These calculated values have been blurred a little, so none is exact

Calculations on the Zn_Al-V_Al complex in alpha-Al2O3 with approximate HSE06 (remark: Zn_Al–v_Al(+1) can rearrange into a lower defect; Zn_Al–v_Al(0) can rearrange into a lower defect; Zn_Al–v_Al can rearrange into a lower defect) yield a ε(+1/0) − E_V of 1.07 eV.